Estimated by a model fitted to DFT

Within estimated r2SCAN+rVV10, orthorhombic NiSi(001) grown on orthorhombic GeAsSe(001) (remark: this method failed a lab check: work of separation) is found to have an interfacial work of separation of 0.86 J m⁻².
Within estimated r2SCAN+rVV10, Fm-3m Th(110) on I-43d Cu15Si4(110) is found to have an interfacial work of separation of 3.39 J m⁻².
Within estimated r2SCAN+rVV10, tetragonal Zr3Te(100) grown on P-AuBr(001) (remark: this method failed a lab check: work of separation) is found to have an interfacial work of separation of 2.22 J m⁻².
Within estimated r2SCAN+rVV10, the Tl(0001)/4H-type SiC(10−10) interface (remark: this method failed its lab check) is found to have an interfacial work of separation of 1.56 J m⁻².
fcc Co(111) grown on tetragonal CuGaS2(101) was studied in estimated r2SCAN+rVV10 (remark: this method failed a lab check: work of separation), where its interfacial work of separation equals 1.96 J m⁻².
Within estimated r2SCAN+rVV10, WC-type MoP(10-10) grown on tetragonal Ti4O5(100) is found to have an interfacial work of separation of 2.73 J m⁻².
P63/mmc InSe(0001) on P63mc CdS(10-10) was studied in estimated r2SCAN+rVV10, where its interfacial work of separation equals 0.32 J m⁻².
Within estimated r2SCAN+rVV10, the Ru(0001)/BaF2(111) interface (remark: this method failed a lab check: a work of adhesion's change between two substrates) is found to have an interfacial work of separation of 0.64 J m⁻².